Properties predicted by machine learning for possibly hypothetical materials:

a HfH2 contact to In2AsP(110) was studied in ML-r²SCAN with HSE06 band edges (remark: this method failed a lab check), where its Schottky barrier height for electrons equals -0.17 eV.